Estimated by a model fitted to DFT

orthorhombic RuAs$_2$(101) deposited on orthorhombic Zn$_2$SnO$_4$(001) [spinel (100)] by surrogate r2SCAN+rVV10 => work of separation 1.56 J/m2
cubic Rh(111) deposited on cubic K$_2$SiF$_6$(111) by surrogate r2SCAN+rVV10 (remark: this method failed a lab check: work of separation) => work of separation 0.3 J/m2
interface between Al(001) and Ti-terminated Ti$_3$SiC$_2$(0001) by surrogate r2SCAN+rVV10 (remark: this method has passed no lab check, and failed one on pairs that react) => work of separation 4 J/m2
cubic Co$_2$FeAl(110) deposited on cubic Co$_3$O$_4$(110) by surrogate r2SCAN+rVV10 (remark: this method failed a lab check: work of separation) => work of separation 2.46 J/m2